Estimates for ideal, clean interfaces

Formula & Functional & Remark & Work of interfacial separation [J m⁻²] \\
\hline
P63/mmc Na3P(10-10) on Fm-3m BaF2(111) & surrogate r²SCAN+rVV10 & - & 0.31 \\
Cs$_2$PbCl$_6$(100) [Fm$\bar{3}$m] covered by TiAl$_3$(001) [I4/mmm] & surrogate r²SCAN+rVV10 & this method failed a lab check: work of separation & 0.48 \\